Surrogate-model predictions

## Im-3m W(111) on Cmcm CsCuO(010)
estimated r²SCAN+rVV10 results
remark: this method failed a lab check: work of separation
ideal work of separation (W_sep): 0.9 J m⁻²